Estimated by a model fitted to DFT

Task: estimate the ML-predicted r2SCAN+rVV10 result for the Re(0001)/Ti5Si3(10-10) interface.
Answer: W_sep 5.22 J/m²